Output of a DFT surrogate for real and hypothetical materials (not calculations).

We ran ML-r²SCAN on a Nb₃W gate electrode on a-Al₂O₃ (remark: a learned potential made the glass) and found that its unrelaxed work of separation is 2.82 J/m².
When a LaW gate electrode on a-ZrO₂ is calculated with ML-r²SCAN (remark: a learned potential made the glass), the unrelaxed work of separation is 3.34 J/m².
When a crystalline Ti₃AlN₄ gate electrode on a-Al₂O₃ is calculated with ML-r²SCAN (remark: a learned potential made the glass), the unrelaxed work of separation is 1.45 J/m².
We ran ML-r²SCAN on a crystalline MoWC₂ gate electrode on a-HfSiO₄, interfacial oxygen 2 nm⁻² (remark: a learned potential made the glass) and found that its unrelaxed work of separation is 1.44 J/m².
We ran ML-r²SCAN on a largely disordered NbPt gate electrode on a-ZrO₂ (remark: a learned potential made the glass) and found that its unrelaxed work of separation is 3.76 J/m².
We ran ML-r²SCAN on a Be₃Hf gate electrode on a-HfO₂ (remark: a learned potential made the glass) and found that its unrelaxed work of separation is 3.53 J/m².
We ran ML-r²SCAN on a crystalline Ti₃ZrN₄ gate electrode on a-SiO₂ (remark: a learned potential made the glass) and found that its unrelaxed work of separation is 0.94 J/m².
When an Ir₃Pb gate electrode on a-HfSiO₄ is calculated with ML-r²SCAN (remark: a learned potential made the glass), the unrelaxed work of separation is 0.28 J/m².
We ran ML-r²SCAN on crystalline HfCuN2 on amorphous HfO2 (remark: a learned potential made the glass) and found that its unrelaxed work of separation is 2.34 J/m².
When a crystalline AlZrN₂ gate electrode on a-Al₂O₃ is calculated with ML-r²SCAN (remark: a learned potential made the glass), the unrelaxed work of separation is 2.38 J/m².
We ran ML-r²SCAN on a largely disordered Pb₃Pt gate electrode on a-ZrO₂, interfacial oxygen 4.5 nm⁻² (remark: a learned potential made the glass) and found that its unrelaxed work of separation is 2.26 J/m².
When InRu3 on amorphous HfSiO4 is calculated with ML-r²SCAN (remark: a learned potential made the glass), the unrelaxed work of separation is 0.49 J/m².